Surrogate-model predictions

With surrogate HSE06, we obtain for the Ba_Zr substitutional defect and Mg on the Zr sublattice on neighbouring sites in monoclinic ZrO2 (remark: shallow levels aren't counted) a position of the -2/-4 level above the VBM of 2.48 eV.